Machine-learning estimates, not calculations

We ran surrogate HSE06 on Na at an interstitial site neighboring Sb at a substitutional site in Si (remark: shallow levels aren't counted) and found that its (0/2+) thermodynamic transition level above the valence band edge is 0.98 eV.
When N at an interstitial site neighboring a F substitutional on O in anatase O2Ti is calculated with ML-predicted HSE06 (remark: shallow levels aren't counted), the (3+/4+) thermodynamic transition level above the valence band edge is 1.49 eV.
When H at an interstitial site neighboring P at a substitutional site in cubic diamond (C) is calculated with surrogate HSE06 (remark: shallow levels aren't counted), the (0/+) thermodynamic transition level above the valence band edge is 2.22 eV.
We ran ML-HSE06 on an O vacancy neighboring an Y substitutional on Si in alpha-quartz O2Si (remark: shallow levels aren't counted) and found that its (-/+) thermodynamic transition level above the valence band edge is 4.46 eV.
We ran surrogate HSE06 on an Y substitutional on Hf neighboring an As substitutional on Hf in m-HfO2 (remark: shallow levels aren't counted) and found that its (0/+) thermodynamic transition level above the valence band edge is 0.5 eV.
We ran surrogate HSE06 on Si on O's site next to interstitial Be in α-quartz GeO2 (P3121) (remark: shallow levels aren't counted) and found that its (0/+) thermodynamic transition level above the valence band edge is 3.52 eV.
When Ga on O's site next to a vacancy of O in Si2N2O (Cmc21) is calculated with estimated HSE06 (remark: shallow levels aren't counted), the (3+/4+) thermodynamic transition level above the valence band edge is 0.11 eV.
We ran ML-HSE06 on a Mn substitutional on Al neighboring a C substitutional on La in rhombohedral perovskite AlLaO3 (remark: shallow levels aren't counted) and found that its (+/2+) thermodynamic transition level above the valence band edge is 1.6 eV.
We ran ML-HSE06 on a C substitutional on S neighboring an Ag substitutional on Mo in 2H-MoS2 (P6_3/mmc) (remark: shallow levels aren't counted) and found that its (2-/-) thermodynamic transition level above the valence band edge is 1.03 eV.
When a Sb substitutional on Ga neighboring a F substitutional on O in beta-Ga2O3 is calculated with estimated HSE06 (remark: shallow levels aren't counted), the (+/3+) thermodynamic transition level above the valence band edge is 2.64 eV.
We ran surrogate HSE06 on an O substitutional on N neighboring a Cl substitutional on N in GaN (remark: shallow levels aren't counted) and found that its (+/3+) thermodynamic transition level above the valence band edge is 2.5 eV.
We ran ML-estimated HSE06 on a Zr substitutional on Sc neighboring a P substitutional on Sc in cubic O3Sc2 (remark: shallow levels aren't counted) and found that its (3-/-) thermodynamic transition level above the valence band edge is 5.09 eV.
When an O interstitial neighboring a Hf vacancy in ordered Hf0.5Zr0.5O2 (Pc) (compositionally ordered alloy) is calculated with ML-HSE06 (remark: shallow levels aren't counted), the (6-/4-) thermodynamic transition level above the valence band edge is 3.02 eV.
When K at an interstitial site neighboring an As vacancy in AlAs is calculated with estimated HSE06 (remark: shallow levels aren't counted), the (2-/-) thermodynamic transition level above the valence band edge is 2.02 eV.
When a C substitutional on P neighboring a B substitutional on In in InP is calculated with ML-HSE06 (remark: shallow levels aren't counted), the (-/2+) thermodynamic transition level above the valence band edge is 0.04 eV.
When a Zn substitutional on Al neighboring a Cu substitutional on Al in corundum (Al2O3) is calculated with ML-estimated HSE06 (remark: shallow levels aren't counted), the (0/+) thermodynamic transition level above the valence band edge is 0.61 eV.
We ran ML-predicted HSE06 on a Mg substitutional on Al neighboring a Fe substitutional on Al in AlN (remark: shallow levels aren't counted) and found that its (-/0) thermodynamic transition level above the valence band edge is 1.09 eV.
We ran ML-estimated HSE06 on antisite Ga on the As sublattice neighboring a Ba substitutional on Ga in AsGa (remark: shallow levels aren't counted) and found that its (0/+) thermodynamic transition level above the valence band edge is 0.38 eV.
We ran ML-estimated HSE06 on K on Sn's site next to interstitial C in rutile SnO2 (P42/mnm) (remark: shallow levels aren't counted) and found that its (-/+) thermodynamic transition level above the valence band edge is 2.28 eV.
When N at a substitutional site neighboring Li at a substitutional site in Ge is calculated with estimated HSE06 (remark: shallow levels aren't counted), the (2-/0) thermodynamic transition level above the valence band edge is 0.3 eV.
We ran estimated HSE06 on Ag on La's site next to Ti on La's site in hexagonal La2O3 (P-3m1) (remark: shallow levels aren't counted) and found that its (0/+) thermodynamic transition level above the valence band edge is 1.16 eV.
We ran ML-estimated HSE06 on Ti on Si's site next to interstitial N in HfSiO4 (I41/amd) (remark: shallow levels aren't counted) and found that its (2-/-) thermodynamic transition level above the valence band edge is 4.88 eV.
We ran surrogate HSE06 on a Sn substitutional on B neighboring a Ba substitutional on B in hexagonal BN (remark: shallow levels aren't counted) and found that its (0/+) thermodynamic transition level above the valence band edge is 1.77 eV.
We ran surrogate HSE06 on C at an interstitial site neighboring a Se substitutional on O in ceria (CeO2) (Fm-3m) (remark: shallow levels aren't counted) and found that its (0/2+) thermodynamic transition level above the valence band edge is 2.6 eV.
When Cr at an interstitial site neighboring an As substitutional on Si in 4H-CSi (P6_3mc) is calculated with ML-predicted HSE06 (remark: shallow levels aren't counted), the (+/2+) thermodynamic transition level above the valence band edge is 1.79 eV.
We ran ML-estimated HSE06 on K at an interstitial site neighboring a B substitutional on Y in C-type O3Y2 (remark: shallow levels aren't counted) and found that its (-/0) thermodynamic transition level above the valence band edge is 4.84 eV.
When Cu on Be's site next to S on O's site in wurtzite BeO (P63mc) is calculated with ML-estimated HSE06 (remark: shallow levels aren't counted), the (0/+) thermodynamic transition level above the valence band edge is 1.71 eV.
We ran estimated HSE06 on an O interstitial neighboring a Ca substitutional on Zn in GaInO4Zn (P2/m) (compositionally ordered alloy) (remark: shallow levels aren't counted) and found that its (2-/0) thermodynamic transition level above the valence band edge is 2.59 eV.
We ran surrogate HSE06 on Sn on Ge's site next to a vacancy of Ge in zinc-blende SiGe (F-43m) (an ordered alloy) (remark: shallow levels aren't counted) and found that its (-/0) thermodynamic transition level above the valence band edge is 0.54 eV.
When I on N's site next to S on N's site in β-Si3N4 (P63/m) is calculated with estimated HSE06 (remark: shallow levels aren't counted), the (3-/-) thermodynamic transition level above the valence band edge is 5.52 eV.
When Na at an interstitial site neighboring a Ti substitutional on Si in zircon-type O4SiZr is calculated with ML-predicted HSE06 (remark: shallow levels aren't counted), the (-/0) thermodynamic transition level above the valence band edge is 5.73 eV.
We ran ML-HSE06 on a Zn substitutional on Ga neighboring a Sr substitutional on In in CuAu-I ordered In0.5Ga0.5As (compositionally ordered alloy) (remark: shallow levels aren't counted) and found that its (-/0) thermodynamic transition level above the valence band edge is 0.07 eV.